Output of a DFT surrogate for known or invented materials

ML-DFT (r2SCAN) run on Mn3GaGe2 (space group P6/mmm), neutral manganese monovacancy, Mn-rich finished: defect formation energy = 1.29 eV
ML-r²SCAN+rVV10 run on LaAuN (space group P4/nmm), neutral nitrogen monovacancy, N-rich finished: defect formation energy = 0.77 eV
ML-DFT (r2SCAN) run on Ag3Cd6ZnAl2Te12 (space group I-42m), neutral cadmium monovacancy, Cd-rich finished: defect formation energy = 2.06 eV
ML-r²SCAN+rVV10 run on KZn2InTe4 (space group I-42m), neutral potassium monovacancy, K-rich finished: defect formation energy = 2.87 eV
ML-DFT (r2SCAN) run on AgBe2AlTe4 (space group I-4), neutral aluminum monovacancy, Al-rich finished: defect formation energy = 3.10 eV
ML-DFT (r2SCAN) run on Ca2LuO3 (space group P-3m1), neutral O vacancy, O-rich finished: defect formation energy = 6.79 eV
ML-r²SCAN+rVV10 run on Ag2BeSiSe4 (space group C2), neutral silicon monovacancy, Si-rich finished: defect formation energy = 3.47 eV
ML-r²SCAN+U run on Sr2NiTeO6 (space group P21/c), neutral nickel monovacancy, Ni-rich finished: defect formation energy = 5.02 eV
ML-DFT (r2SCAN) run on Zn13Ga2O16 (space group R-3m), neutral gallium monovacancy, Ga-rich finished: defect formation energy = 7.54 eV
ML-DFT (r2SCAN) run on CuV2O6 (space group P-1), neutral oxygen monovacancy, O-rich finished: defect formation energy = 2.90 eV
ML-DFT (r2SCAN) run on Tl3AsTe3 (space group R3m), neutral tellurium monovacancy, Te-rich finished: defect formation energy = 1.11 eV
ML-DFT (r2SCAN) run on TlSmMo2O8 (space group C2/c), neutral oxygen monovacancy, O-rich finished: defect formation energy = 4.67 eV